Estimates, from a fitted model

# ML-estimated volume per atom [Å³ per atom]; ML-estimated microhardness [GPa]
CrLuSe4 (I4_1/amd, tetragonal) = 22.9 2.74
HgAgSCl (Pbam, orthorhombic) = 24.2 0.493
TeI0.03O1.97 = 15.09 3.67
In4Ca14N7O2 = 19.43 4.36
Zn3H4S2O11 = 9.95 3.33
In4Ca5S7Te4 = 28.0 2.23
NbI12Cl3O4F4 = 28.5 1.45
RbSi2Au3 = 21.9 2.99